{"compound": "K2Cr2TiTe6", "space_group": "C2/m", "method": "ML-HSE06", "predicted band-gap energy [eV]": 0.5}
{"compound": "Ho3O4Br", "space_group": "Cmcm", "method": "ML-HSE06", "remark": "4f levels left out", "predicted band-gap energy [eV]": 5.7}
{"compound": "CsPrMnSe3", "space_group": "P1", "method": "ML-HSE06", "remark": "4f levels left out", "predicted band-gap energy [eV]": 2.8}
{"compound": "KAg3Co(CN)6", "space_group": "P312", "method": "ML-HSE06", "predicted band-gap energy [eV]": 3.4}
{"compound": "RbMo2Se4S2", "space_group": "R3m", "method": "ML-HSE06", "predicted band-gap energy [eV]": 1.5}
{"compound": "MoOSe", "space_group": "P21/c", "method": "ML-HSE06", "predicted band-gap energy [eV]": 0.8}
{"compound": "AgAl3Sb2Te2", "space_group": "P-4m2", "method": "ML-GW (G₀W₀@r2SCAN)", "predicted band-gap energy [eV]": 1.8}
{"compound": "Rb2K4CdP2Te", "space_group": "R-3m", "method": "ML-G0W0 with spin-orbit coupling", "predicted band-gap energy [eV]": 2.1}